monoclinic SrU2S5(100) surface (P2_1/c, no. 14) by ML-RPBE => E_ads(H) from RPBE 0.19 eV